Estimated by a model fitted to DFT

Formula	Space group	System	Theory	Remark	Result
fluorite calcium fluoride	-	defect pair of Ge on the Ca site and Mn on the Ca site	surrogate HSE06 hybrid DFT	-	binding energy (positive if they attract) (Ge_Ca(+2) + Mn_Ca(+2) → Ge_Ca–Mn_Ca(+4)) -0.99 eV
α-quartz silica	-	defect pair of Sb on the Si site and an O interstitial	ML-estimated HSE06 hybrid DFT	-	binding energy (positive if they attract) (Sb_Si(+1) + O_i(0) → Sb_Si–O_i(+1)) 0.12 eV
m-hafnium oxide	-	defect pair of As on the O site and La on the Hf site	estimated HSE06 hybrid DFT	-	binding energy (positive if they attract) (As_O(+5) + La_Hf(-1) → As_O–La_Hf(+4)) 1.66 eV
diamond (carbon)	-	defect pair of a substitutional Sn dopant and an interstitial Co atom	ML-predicted HSE06 hybrid DFT	-	binding energy (positive if they attract) (Fermi level at the conduction band's bottom) 1.23 eV
zinc oxide	-	Ru hopping between interstitial positions, 2+ charge state	estimated r2SCAN meta-GGA	-	migration barrier 1.6 eV
diamond cubic Si	Fd-3m	interstitial Fe next to interstitial Ni	ML-predicted HSE06 hybrid DFT	shallow levels aren't counted	transition level above valence band (+1/0) 0.74 eV
4H-silicon carbide	No. 186	defect pair of Sb on the Si site and an interstitial N atom	ML-HSE06 hybrid DFT	shallow levels aren't counted	transition level above valence band (+2/+1) 0.47 eV
tetragonal strontium titanate	-	defect pair of Al on the Ti site and an interstitial Mn atom	ML-predicted HSE06 hybrid DFT	shallow levels aren't counted	transition level above valence band (+2/+1) 1.59 eV
θ-Al2O3	C2/m	F on O's site next to Ge on Al's site	estimated HSE06 hybrid DFT	-	binding energy (positive if they attract) (F_O(+1) + Ge_Al(-1) → F_O–Ge_Al(0)) 1.8 eV
gallium arsenide	-	defect pair of Te on the As site and an interstitial C atom	estimated HSE06 hybrid DFT	-	binding energy (positive if they attract) (Te_As(+1) + C_i(0) → Te_As–C_i(+1)) 0.24 eV
β-silicon nitride	-	defect pair of P on the Si site and Se on the N site	estimated HSE06 hybrid DFT	-	binding energy (positive if they attract) (between neutral defects) 3.67 eV
wurtzite GaN	P63mc	Li on Ga's site next to Sn on Ga's site	surrogate HSE06 hybrid DFT	-	binding energy (positive if they attract) (between neutral defects) 3.23 eV